Estimates for ideal, clean interfaces

According to surrogate r2SCAN+rVV10, cubic SrTiO<sub>3</sub>(100) on tetragonal LiOH(001) has a work of separation of 0.73 J/m².

According to surrogate r2SCAN+rVV10, hexagonal ZnS(0001)A [4H polytype] on trigonal Sm<sub>2</sub>O<sub>2</sub>S(0001) has a work of separation of 0.74 J/m².

According to surrogate r2SCAN+rVV10, hexagonal Re(10-10) on cubic SrSe(100) (remark: this method failed a lab check: work of separation) has a work of separation of 1.6 J/m².

According to surrogate r2SCAN+rVV10, hexagonal Ta<sub>2</sub>GaC(0001) on hexagonal Ti(0001) has a work of separation of 5.09 J/m².

According to surrogate r2SCAN+rVV10, P63/m Ti3Se4(10-10) on Fd-3m LiZn(111) has a work of separation of 1.22 J/m².

At the surrogate r2SCAN+rVV10 level, tetragonal ThOS(001) on monoclinic Ba<sub>2</sub>Bi<sub>2</sub>O<sub>5</sub>(100) shows a work of separation of 0.69 J/m².

At the surrogate r2SCAN+rVV10 level, hexagonal Nb<sub>2</sub>AlC(0001) on cubic Cr<sub>3</sub>Si(111) shows a work of separation of 5.48 J/m².

According to surrogate r2SCAN+rVV10, orthorhombic Ni<sub>2</sub>Si(001) on hexagonal Co(0001) has a work of separation of 3.95 J/m².